Surrogate-model predictions for possibly hypothetical materials (not first-principles results):

At the ML-DFT (r2SCAN) level, DySbO4 (space group I41/a) shows a basal-plane hole effective mass of 5.2 m₀.

At the ML-DFT (r2SCAN) level, tetragonal Cr₁₂Ga₂Zn₃Se₂₄ (space group I4̄m2, tetragonal) shows a basal-plane hole effective mass of 2.79 m₀.